monoclinic Ru5Ag3Sr4O18(31-1) slab (space group No. 12); ML-r2SCAN meta-GGA; γ_surf 0.94 J m⁻²
TiAl-terminated Ti3AlN(001) (antiperovskite type) covered by AgMg(110); ML-r2SCAN+rVV10 (remark: this method failed a lab check); ideal work of separation (W_sep) 2.18 J m⁻²